Sr5Ti8Ni5Sn12 [Pmmn, No. 59] / ML-r²SCAN+rVV10 / intraband plasma frequency: 1.7 eV
Y2Mg2As2Pd3Pt4 [C2/m] / ML-r2SCAN / intraband plasma frequency: 3.4 eV
BaZn2Fe7Pt24 [P-3m1, No. 164] / ML-r2SCAN / intraband plasma frequency: 3.2 eV
Mg8AlGa5PtAu5 [Cmcm, No. 63] / ML-r2SCAN / intraband plasma frequency: 5.1 eV
LaZr2S [P4mm, No. 99] / ML-r2SCAN / intraband plasma frequency: 3.1 eV
La3GdAl3Co2Sn7 [C2, No. 5] / ML-r2SCAN / intraband plasma frequency: 2.2 eV
Ag3Pt3P2 [Cmcm, No. 63] / ML-r2SCAN / intraband plasma frequency: 3.7 eV
CaZn3Ge4Ir7 [Pnma, No. 62] / ML-r2SCAN / intraband plasma frequency: 3.1 eV
CuCo3 [Cm, No. 8] / ML-r2SCAN / intraband plasma frequency: 6.9 eV
IrAu5Zn6 [C2/m, No. 12] / ML-r2SCAN / intraband plasma frequency: 6.2 eV
Nb3Cr8Al [P3m1, No. 156] / ML-r2SCAN / intraband plasma frequency: 2.9 eV
Ni2MnSn [Fm-3m, No. 225] / ML-r2SCAN / intraband plasma frequency: 6.5 eV
SrPdIn [Pnma] / ML-r2SCAN / intraband plasma frequency: 3.8 eV
Ba2Ag4CuIn3 [P-4m2, No. 115] / ML-r2SCAN / intraband plasma frequency: 4.2 eV
NpTaGaSi2 [R3, No. 146] / ML-r²SCAN, from the Fermi surface / mean plasma frequency: 2.2 eV
Sr6TbSi5Bi3Pd18Rh2 [Imm2, No. 44] / ML-r2SCAN / intraband plasma frequency: 2.6 eV
LaNiZnSr [F-43m, No. 216] / ML-r2SCAN / intraband plasma frequency: 4.2 eV
Sc5Ta2In6Co8Te3 [Amm2, No. 38] / ML-r2SCAN / intraband plasma frequency: 1.4 eV
AuGaAl [P42/mmc, No. 131] / ML-r2SCAN / intraband plasma frequency: 7.6 eV
La2PdPt4Sb3 [P-4m2] / ML-r2SCAN / intraband plasma frequency: 3.6 eV
Pd4AgAu [Cmmm, No. 65] / ML-r2SCAN / intraband plasma frequency: 5.3 eV
Ta5O11Cl2 [Amm2] / ML-r2SCAN / intraband plasma frequency: 1.7 eV
Pu2Au3F6 [R-3c] / ML-r2SCAN / intraband plasma frequency: 1.4 eV
V3GaCN [P-3m1] / ML-r2SCAN / intraband plasma frequency: 2.7 eV
Mg5Zn2Ga4 [Pbam, No. 55] / ML-r2SCAN / intraband plasma frequency: 6.6 eV
Sr2Pd3Sb5 [Cmc21] / ML-r²SCAN+rVV10 / intraband plasma frequency: 2.6 eV
Hf5ZrZnTcRu6 [P-3, No. 147] / ML-r2SCAN / intraband plasma frequency: 3.7 eV
Sc3Al9Ga3Ir12Pb2 [P4/mmm] / ML-r2SCAN / intraband plasma frequency: 3.4 eV
CuIrTeO6 [P-31c, No. 163] / ML-r2SCAN / intraband plasma frequency: 1.2 eV
U2Rh2In [P4/mbm, No. 127] / ML-r2SCAN / intraband plasma frequency: 2.0 eV
SnSb4Se4 [P-3m1] / ML-r2SCAN / intraband plasma frequency: 0.7 eV
FeCrSn2B2 [Amm2] / ML-r2SCAN / intraband plasma frequency: 3.2 eV